These notes report only estimates from a machine-learned model of what the named methods would give, not calculations or measurements. Some random noise has been added.

For Ir(111) in contact with Ti-ended 211 MAX-type Ti2AlN(0001) across an interface containing 13.1 O atoms per square nanometre (remark: not checked against measurements), ML-predicted r2SCAN gives the relaxed film-substrate work of separation as 0.33 J/m2.
The predicted interfacial work of separation (both surfaces relaxed, impurity retained by the one that binds it more strongly) for Tl(0001) on Li2SiO3(100) (lithium metasilicate structure) with N at 0.44 monolayer coverage trapped beneath the film (remark: this method failed a lab check: a work of adhesion's change between two substrates), using ML-predicted r2SCAN+rVV10, is 0.4 J/m2.
The ML-predicted r2SCAN+rVV10 result for the relaxed separation work of the interface between In(101) and TaN-ended Ta2N(-12-11) (ε-Fe2N structure) containing 7.8 atoms of S per square nanometre (remark: this method has passed no lab check, and failed one on pairs that react) is about 0.6 J/m2.
Note on the Sn(100)/LiTaO3(10-10) (lithium niobate structure) boundary decorated with 12.1 atoms of Al per square nanometre (remark: this method failed a lab check: a work of adhesion's change between two substrates): work of adhesion (energy per area to part the interface into relaxed surfaces, leaving the impurity where the energy is lower) with ML-predicted r2SCAN+rVV10 is 1.33 J/m².
The ML-predicted r2SCAN+rVV10 functional places the interfacial work of separation for NiAl(110) deposited over 0.58 ML of Cl on C49-type HfSi2(101) (remark: this method has passed no lab check, and failed one on pairs that react) at 0.9 J/m².
At the ML-predicted r2SCAN level, the separation energy per unit area (after relaxation, impurity kept on the side that minimizes the energy) for Bi(0001) on W-ended WC(0001) (tungsten carbide structure) with 11.1 H atoms per square nanometre between them (remark: not checked against measurements) is 0.6 J/m².
The entry for Co-ended CoSi(111) (FeSi structure) coated with Sn(100), with 6.8e14 B atoms per square centimetre at the boundary (remark: this method has passed no lab check, and failed one on pairs that react) records the ML-predicted r2SCAN+rVV10 work of adhesion (energy per area to part the interface into relaxed surfaces, leaving the impurity where the energy is lower) as 1.5 J/m².
ML-predicted r2SCAN+rVV10 predicts the relaxed separation energy per unit area for a film of Ni(111) on Ta-ended TaN(0001) (tungsten carbide structure) with 9.0e14 B atoms per square centimetre at the interface (remark: this method has passed no lab check, and failed one on pairs that react) to be about 4.8 J/m2.
Evaluating the work of separation after relaxation for an interface holding 11.6 Cl atoms per square nanometre between Sb(0001) and Mo-ended Mo3Si(001) (A15 structure) (remark: not checked against measurements) with ML-predicted r2SCAN gives 0.3 J/m².
In this work, the relaxed separation work (lower of the values for leaving the impurity on the film or on the substrate) for Pd(111) in contact with polar orthorhombic hafnia-type HfO2(210) across an interface containing 9.6 B atoms per square nanometre (remark: not checked against measurements) at the ML-predicted r2SCAN level is about 1.30 J/m².
The ML-predicted r2SCAN interfacial work of separation (both surfaces relaxed, impurity retained by the one that binds it more strongly) for Sb(0001) in contact with delafossite-type PdCoO2(01-12) across an interface containing 0.88 ML of Cl (remark: not checked against measurements) is about 0.4 J/m².
Within ML-predicted r2SCAN, the relaxed adhesion energy (work per area to split the interface, minimized over which surface keeps the impurity) for Pt(001) on berlinite-type GaPO4(01-12) with 2.2 atoms/nm² of Ti between them (remark: not checked against measurements) comes to 1.4 J/m².
For the Pt(111)/rutile-type SnO2(101) boundary decorated with 0.41 ML of N (remark: not checked against measurements), the ML-predicted r2SCAN relaxed work of separation is 0.2 J/m2.
